Estimates, from a fitted model

Each compound, then its ML-estimated T_m [K]
potassium germanium bromide is 540
SeOCl2 is 260
SrNi6 is 1500
CaAl is 1200
Eu5Tb3O12 is 2400
SrS3F is 800
Li4Fe3Rh is 910
HoBi5 is 790
ordered Sn0.5Ge1.5Br7 is 370
Lu6MoS12 is 1700
In4As6O21 is 1400
Pd2Sn is 1400
Zr3Te2 is 2100
Bi2Rh3O2 is 1300
Y26Ni8Sn9 is 1400
Zr5Ti3 is 1700
HfCrSn is 1700
Pd13Al5 is 1600
AgAlP2Se6 is 930
Pm-3m KNiI3 is 850
Al2WBr4O4 is 830
I-43m Ag12S13As4 is 760
MnSbPt2 is 1400
HfSe is 2400